crystal; space group; case; functional; remark; result
L21 Co2NbSn; -; -; ML-DFT (r2SCAN); -; resistivity at 300 K 65 μΩ cm
Ba2SrWO6; Fm-3m; -; ML-HSEsol; -; predicted band gap 4.3 eV
ruthenium (Ru); P63/mmc; dilute Sn solute; ML-DFT (r2SCAN); -; heat of solution from its element 0.8 eV
Na7Ni12WO32; P1; -; ML-r2SCAN+U; -; bulk modulus 75 GPa
VCr4O12; P21; -; ML-r2SCAN+U; -; formation energy -1.8 eV/atom
Al(I) alloy at 550 K; -; -; ML-DFT (r2SCAN); -; free energy of segregation to grain boundaries -1.8 eV
Ag2CdZn3Al2S8; P-4; (100) surface; ML-r2SCAN+rVV10; -; surface energy 0.8 J/m2
Y6ZrCr2Pb2O17; P1; H_{i} center, in the growth regime where the defect forms most readily; ML-r2SCAN with HSE06 band edges; further charges may be stable; formation energy with Fermi level in mid gap 0.8 eV